Estimates, from a fitted model

Columns: ML-estimated lattice constant c [Å]; ML-estimated formation enthalpy [eV/atom]
tetragonal MnYSnSb2 (I4/mmm, tetragonal) 11.43 -0.56
hexagonal BaCr0.97Se0.03O3 (P6_3/mmc, hexagonal) 13.68 -2.64
tetragonal KAs4F13 (I4/m, tetragonal) 7.67 -2.32
hexagonal Ba7Cl12Br2 (P-6, hexagonal) 5.50 -2.93
Ti6FeSb2 (P-62m) 2.961 -0.48
rhombohedral KAsH6 (R-3, rhombohedral) 9.67 -0.02
tetragonal Sm0.15La0.85FePO (P4/nmm, tetragonal) 9.46 -2.10
hexagonal Sc7Ge3 (P6_3mc, hexagonal) 6.97 -0.80